All results below come from a machine-learned surrogate that estimates what the named method would give; none is a calculation or measurement. Some random noise has been added.

As for the B interstitial where amorphous Y2Zr2O7 meets Si3Ge(001) (remark: an idealized interface; a learned potential made the glass), the minimum segregation energy (interface minus semiconductor interior, at the most favourable site) with estimated r2SCAN comes out at -3.9 eV.
System: Pd(001) on YOF(0001) (rhombohedral oxyfluoride structure) with 4.0e14 atoms/cm² of Al where the two meet (remark: this method failed a lab check: a work of adhesion's change between two substrates); functional: estimated r2SCAN+rVV10; separation energy per unit area (after relaxation, impurity kept on the side that minimizes the energy): 0.8 J/m2.
With exchange and correlation described by estimated r2SCAN, the minimum segregation energy (interface minus semiconductor interior, at the most favourable site) for an interface between V and SiGe(110) containing substitutional Bi (remark: an idealized interface) is about -0.8 eV.
In estimated r2SCAN, the segregation energy (negative when the best interface site is more stable than a site inside the semiconductor) associated with Si on a host lattice site at the interface of Ge(001) with an overlayer of MoSi2 (MoSi2 type) (remark: an idealized interface) is -0.1 eV.
For B at an interstitial site located at the SiGe(001)/alpha-FeSi2 (tetragonal) boundary (remark: an idealized interface), estimated r2SCAN gives the interface segregation energy (referenced to the dopant inside the semiconductor, negative if the best interface site attracts it) as -4.0 eV.
Within estimated HSE06, the pair dissociation energy (energy needed to split the neutral pair into isolated neutral defects) for the defect formed when a vacant S site captures one S atom adsorbed on the sheet in monolayer MoS2 comes to 4.6 eV.
In the case of Ag(111) in contact with NiSi2(111) (fluorite structure) across an interface containing Mg at 4.0 atoms per nm² (remark: this method has passed no lab check, and failed one on pairs that react), the work of separation after relaxation from estimated r2SCAN+rVV10 is 1.57 J/m2.
Question: For one C atom in place of a host Si atom at the Si(110) face beneath a layer of Ta3Sn (remark: an idealized interface), what is the segregation energy in estimated r2SCAN? Answer: -1.2 eV.
Estimated r2SCAN puts the work of adhesion (energy per area to part the interface into relaxed surfaces, leaving the impurity where the energy is lower) for Ag(111) on fluorite-type CoSi2(111) with 3/4 ML of C trapped beneath the film (remark: not checked against measurements) at about 0.7 J/m².
In this work, the segregation energy (negative when the best interface site is more stable than a site inside the semiconductor) for the Na_i defect at the junction of TaGe2 (CrSi2 type) and Si(001) (remark: an idealized interface) at the estimated r2SCAN level is about -1.5 eV.
With exchange and correlation described by estimated HSE06, the trapping energy (energy released when the neutral cluster binds one more neutral interstitial) for an extra H atom between lattice sites held at a vacancy whose nearest neighbours include four Al in germanium is 1.71 eV.
We report the estimated HSE06 binding energy (energy released when two neutral defects form a neutral pair) for Hf at an interstitial site and an interstitial H atom in adjacent positions in the rutile GeO2 lattice as -0.65 eV.
Q: What is the estimated HSE06 sequential binding energy (energy with which the preformed neutral cluster holds one further neutral interstitial) for silicon containing an extra H atom between lattice sites attached to a vacancy whose nearest neighbours include four Bi? A: 0.7 eV.
